Surrogate-model predictions

ML-r²SCAN+rVV10 run on Pm-3n V3Sn(110) on Pm-3m LaMg(111) finished: work of separation = 3.03 J/m²
ML-r²SCAN+rVV10 run on cubic SiGe(110) grown on tetragonal copper gallium sulfide (101) finished: work of separation = 1.27 J/m²
ML-r²SCAN+rVV10 run on cubic ZrMo₂(100) grown on body-centered cubic niobium(100) finished: work of separation = 4.96 J/m²
ML-r²SCAN+rVV10 run on body-centered cubic lithium(110) grown on orthorhombic rubidium tetrachlorozincate (001) (remark: this method failed a lab check: work of separation) finished: work of separation = 0.32 J/m²
ML-r²SCAN+rVV10 run on Pm-3m NbIr3(100) on P6/mmm ThIr5(0001) finished: work of separation = 6.02 J/m²
ML-r²SCAN+rVV10 run on α-Ti₃AlC₂(0001) grown on tetragonal Ba₂ZnN₂(001) (remark: this method failed a lab check: work of separation) finished: work of separation = 1.09 J/m²
ML-r²SCAN+rVV10 run on α-CaF₂(110) grown on orthorhombic yttrium chromite (100) finished: work of separation = 1.35 J/m²
ML-r²SCAN+rVV10 run on cubic thallium hexachloroplatinate (110) grown on cubic silver oxide (110) finished: work of separation = 0.71 J/m²
ML-r²SCAN+rVV10 run on rhombohedral molybdenum disulfide (0001) grown on cubic germanium(100) finished: work of separation = 0.44 J/m²
ML-r²SCAN+rVV10 run on P63/m Sr3GaN3(0001) on I41/a CaWO4(112) finished: work of separation = 0.85 J/m²
ML-r²SCAN+rVV10 run on trigonal hafnium ditelluride (0001) grown on hexagonal AuSn(0001) finished: work of separation = 0.74 J/m²
ML-r²SCAN+rVV10 run on Fm-3m HfC(100) on Pa-3 CuS2(100) finished: work of separation = 1.22 J/m²